Rough figures, taken from calculations and perturbed at random

We ran approximate r²SCAN on interstitial Li diffusion in fluorite-type calcium fluoride (+1 charge state) and found that its migration energy (E_m) for three-dimensional transport is 1.44 eV.
We ran approximate HSE on Zn replacing Al next to Ga replacing Al in sapphire (aluminum oxide) and found that its binding energy (positive if bound) for neutral pair from neutral constituents is -0.03 eV.